Surrogate-model predictions

When a Sc₂C(0001)/HfSiO₄(100) junction is calculated with estimated r2SCAN+rVV10 (remark: this method failed a lab check: work of separation), the interface separation energy is 2 J/m2. We ran estimated r2SCAN+rVV10 on R-3m PdCoO2(01-15) on F-43m InAs(110) (remark: this method failed a lab check: work of separation) and found that its interface separation energy is 1.7 J/m2. When a Fe₃Al₂Si₄(021)/AlP(110) junction is calculated with estimated r2SCAN+rVV10 (remark: this method failed a lab check: work of separation), the interface separation energy is 1.7 J/m2. When Fm-3m Al(100) on Pm-3m LaPb3(100) is calculated with estimated r2SCAN+rVV10, the interface separation energy is 1.5 J/m2. We ran estimated r2SCAN+rVV10 on a Fe₂B(001)/CaHI(001) junction (remark: this method failed a lab check: work of separation) and found that its interface separation energy is 0.3 J/m2. We ran estimated r2SCAN+rVV10 on Fd-3m HfW2(110) on F-43m ErAuSn(110) (remark: this method failed a lab check: work of separation) and found that its interface separation energy is 3.4 J/m2. When an AuZn(110)/cubic HfO₂(110) junction is calculated with estimated r2SCAN+rVV10 (remark: this method failed a lab check: work of separation), the interface separation energy is 1.2 J/m2. We ran estimated r2SCAN+rVV10 on an YH₂(111)/BaCO₃(001) junction (remark: this method failed a lab check: work of separation) and found that its interface separation energy is 0.4 J/m2. When a Li₂S(111)/Sr₄P₂O(001) junction is calculated with estimated r2SCAN+rVV10, the interface separation energy is 0.7 J/m2. When a NdHg(110)/hexagonal La(0001) junction is calculated with estimated r2SCAN+rVV10, the interface separation energy is 1.9 J/m2. We ran estimated r2SCAN+rVV10 on a Ti₅Al₂C₃(0001)/ZrW₂(110) junction and found that its interface separation energy is 4.3 J/m2. When a Pb(100)/Ta₄N₅(001) junction is calculated with estimated r2SCAN+rVV10, the interface separation energy is 1.1 J/m2.